Machine-learning estimates, not calculations

compound	theory	remark	work per unit area to separate the interface into two free surfaces [J/m²]
monoclinic ZrTe3(001)/tetragonal ZnSnAs2(110) junction	surrogate r²SCAN+rVV10	this method failed a lab check: work of separation	0.38
hexagonal Ti3Se4(10-10)/cubic Nb3Pt(111) junction	surrogate r²SCAN+rVV10	-	2.35
cubic PrH2(111)/tetragonal CaWO4(101) junction	surrogate r²SCAN+rVV10	this method failed a lab check: work of separation	0.74
cubic VIr3(111)/trigonal BaMg2As2(0001) junction	surrogate r²SCAN+rVV10	this method failed a lab check: work of separation	1.84
cubic NaI(110)/orthorhombic BaB2Se6(001) junction	surrogate r²SCAN+rVV10	-	0.26
hexagonal LaCu2(0001)/hexagonal Ho(10-10) junction	surrogate r²SCAN+rVV10	-	2.93
cubic TiW(110) [bcc (110)]/rhombohedral RbNdS2(10-14) junction	surrogate r²SCAN+rVV10	this method failed a lab check: work of separation	1.27
cubic Li2O(111)/rhombohedral ZnSnF6(01-12) junction	surrogate r²SCAN+rVV10	-	0.42